ML-r2SCAN+rVV10 with HSE06 band edges predicts that a S vacancy defect in Mg2TeS (space group P42mc) (at the defect's most favorable μ limit) (remark: further charges may be stable) has a formation energy with the Fermi level at midgap of 1.34 eV.

ML-r²SCAN predicts that amorphous Si0.47Ta0.27Al0.26O1.559N0.297 (remark: a learned potential made the glass) has a formation energy per atom (ΔE_f) of -2.61 eV/atom.

ML-r2SCAN+D3 gives amorphous Ga13Ge24Se63 (remark: a learned potential made the glass) a formation energy per atom (ΔE_f) of -0.31 eV/atom.

ML-r²SCAN gives Ge3Mo5P2O10 (space group R-3m) a G of 53 GPa.

ML-r²SCAN gives a neutral La vacancy defect in CaLa7Ag2Si6As4 (space group Pmm2) (La-rich chemical potentials) a ΔE_f of 4.49 eV.

ML-RPBE predicts that the (100) face of La3BiNSe (space group P21/m) has a RPBE-calculated adsorption energy E_ads for CO of -1.12 eV.

ML-r2SCAN+rVV10 predicts that Fm-3m TiN(100) on Fm-3m NiSi2(111) (remark: this method failed a lab check) has a W_sep of 1.47 J m-2.

an ML model of a dielectric-dependent hybrid+SOC predicts that the PbHfO3–Sr0.5Pb0.5Sn0.5Ge0.5O3 heterointerface, pseudomorphic on Sr0.5Pb0.5HfO3(001) (remark: this method failed a lab check) has a CBM of Sr0.5Pb0.5Sn0.5Ge0.5O3 relative to PbHfO3 of -1.61 eV.

ML-r2SCAN with hybrid band edges gives an amorphous Al0.5Ti0.5O0.39N0.91 gate dielectric on GaN (remark: a learned potential made the glass; this method failed a lab check) an electron tunneling barrier of 0.35 eV.

ML-r2SCAN+U predicts that the (001) face of Sc4Mn2Cd6Fe2O17 (space group C2/m) (from the bulk band edges) has an ionization energy of 4.32 eV.

ML-r²SCAN predicts that Na4Ca3ZnOs3O15 (space group Immm) (remark: without LO-TO splitting) has an ω_max(Γ) of 807 cm-1.

ML-r²SCAN predicts that the (0001) face of Sr2Al17 (space group R-3m) has a specific surface energy of 0.76 J m-2.

ML-r2SCAN+rVV10 gives AmCl5 (space group P-1) an estimated band-gap energy of 0.42 eV.

ML-HSE06 predicts that GaAl2Sb3 (space group Cmc21) has an estimated band-gap energy of 1.42 eV.

ML-r²SCAN gives dilute-limit Si incorporation in platinum (space group Fm-3m) an enthalpy of dissolution of the solute from its elemental form of -1.40 eV.

ML-r2SCAN with HSE06 band edges gives Co substituting for Ge in zinc germanium phosphide (space group I-42d) (remark: further charges may be stable) a (−/0) charge transition level above the VBM of 0.54 eV.

ML-r²SCAN predicts that amorphous Al44C38H18 (density 2.221 g/cm³) (remark: a learned potential made the glass) has a static relative permittivity of 10.6.

ML-r2SCAN, from the Fermi surface gives KSr3Hf2Pa2O12 (space group R3m) an average plasma frequency ω_p of 0.98 eV.

ML-r2SCAN+rVV10 predicts that amorphous Y oxynitride with 54% N (remark: a learned potential made the glass) has a formation energy per atom (E_form) of -2.51 eV/atom.

ML-r²SCAN predicts that HoTl (space group Pm-3m) has a heat of formation of -0.43 eV/atom.

ML-HSE06+SOC predicts that the GaSb–In0.5625Ga0.4375As heterointerface, pseudomorphic on InP(001) (remark: this method failed a lab check) has a CBM of In0.5625Ga0.4375As relative to GaSb of -0.89 eV.

ML-HSE06 gives KBa2ReO6 (space group Fm-3m) an optical dielectric constant of 3.85.

ML-DD-RSH-CAM gives H at an interstitial site in ScCrO4 (space group I41/amd) (remark: further charges may be stable) a (0/+) charge transition level above the VBM of 1.24 eV.

ML-r2SCAN+rVV10 predicts that the PdSi(111) (MnP structure)–CuPd(110) interface (remark: this method failed a lab check) has a W_sep of 3.30 J m-2.

ML-r2SCAN+rVV10 predicts that amorphous In24As19Te22S35 (remark: a learned potential made the glass) has a mass density (ρ) of 4.80 g/cm³.

ML-r²SCAN predicts that MgFeRu (space group Imma) has a G of 59 GPa.

ML-r2SCAN+rVV10 gives Hf(0001) (P63/mmc) deposited on Rb2O(111) (Fm-3m), lattice match 3 (remark: this method failed a lab check) a W_sep of 0.42 J m-2.

ML-r²SCAN predicts that CoPtO3 (space group R3c) has an electron effective mass m* of 1.74 mₑ.

ML-r²SCAN predicts that BaIrI4Br2 (space group P1) has an estimated band-gap energy of 0.06 eV.

ML-r2SCAN+rVV10 with HSE06 band edges gives the SrF2(110) (fluorite structure)–Ta(110) interface a barrier height Φ_Bn of 2.50 eV.

ML-r²SCAN predicts that CaZn2InHO5 (space group Cm) has a heat of formation of -1.89 eV/atom.

ML-r2SCAN with HSE06 band edges predicts that TiCu2Al on a Ga2AsP(110) substrate (remark: this method failed a lab check) has a barrier height Φ_Bn of 0.88 eV.